# Learned estimates of DFT results for possibly hypothetical materials (not calculations)

melilite-type Ba2MgGe2O7, Al-on-Ge substitution (Al_{Ge}) by ML-HSE (remark: further charges may be stable) -> transition level above valence band (0/-1) 1.40 eV
La6Si3Ni4As3 in R3m by ML-r²SCAN -> bulk modulus 84 GPa
GdIn3Te6 in Cc by ML-G0W0 with spin-orbit coupling -> estimated band gap 1.49 eV
Mg3SrS4 in Pmn21, (210) facet, from the bulk band edges by ML-HSE -> ionization energy 6.41 eV
Ag(001)/Li3PO4(010) (lithiophosphate type) stack by ML-r2SCAN+rVV10 (remark: this method failed a lab check) -> work of separation 0.50 J/m²
Ca0.7Ti0.3O1.3/4H-SiC by ML-r2SCAN with hybrid band edges (remark: a learned potential made the glass; this method failed a lab check) -> electron barrier -0.13 eV
SrSn2O3 in Imma by ML-r²SCAN -> hole mass 0.70 m_e
BaSrSnO4 in P212121 by ML-HSE -> electronic permittivity 3.58